# ML estimates (not calculations)

Li2S (Cmc2_1, No. 36) by ML-HSE06 hybrid DFT → ΔHf -1.4 eV per atom
Sb (R-3m, No. 166), dilute-limit S incorporation by ML-r2SCAN+rVV10 → dissolution energy from the elemental solute 0.2 eV
barium in gold at 650 K by ML-r2SCAN meta-GGA → GB segregation free energy -1.6 eV
Ca3Nb6Sb4Te2 (P6_3/mmc, No. 194) by ML-HSE06 hybrid DFT → predicted energy band gap 0.0 eV